compound, functional, remark, result
amorphous La30Zr26Ta22Ti22 oxide, ML-r2SCAN+rVV10, a learned potential made the glass, modulus of elasticity in tension 103 GPa
ZrC on a Cd2SeTe (001) substrate, ML-DFT (r2SCAN), -, interfacial energy 0.26 J m-2